Estimated by a model fitted to DFT

InGaZnO4 [#10], In(O)-Al(Ga), ordered alloy phase / ML-DFT-HSE06 / association energy (Al(Ga)^{0} + In(O)^{+3} -> (Al(Ga)-In(O))^{+3}, isolated defects minus complex) 0.26 eV
monoclinic Ga2O3, Ti(Ga)-P(Ga) / surrogate DFT-HSE06 / association energy (Fermi level at the host's own trapped hole's level, isolated defects minus complex) -0.5 eV
quartz (SiO2) [#154], N(i)-B(Si) / ML-DFT-HSE06 / association energy (B(Si)^{-1} + N(i)^{+1} -> (B(Si)-N(i))^{0}, isolated defects minus complex) 2.75 eV
cubic Y2O3, N(i)-H(i) / estimated DFT-HSE06 / association energy (H(i)^{+1} + N(i)^{+3} -> (H(i)-N(i))^{+4}, isolated defects minus complex) -0.64 eV